Estimated by a model fitted to DFT

Q: What does estimated r2SCAN+rVV10 give for the Al2SiO5(001)–Pt(001) interface (remark: this method failed a lab check: a work of adhesion's change between two substrates)?
A: The reversible work per unit area to separate the interface into two free surfaces is 0.96 J m⁻².

Q: What does estimated r2SCAN+rVV10 give for hexagonal TiB2(0001) covered by rhombohedral Zr3O(0001)?
A: The work per unit area to separate the interface into two free surfaces is 6.79 J m⁻².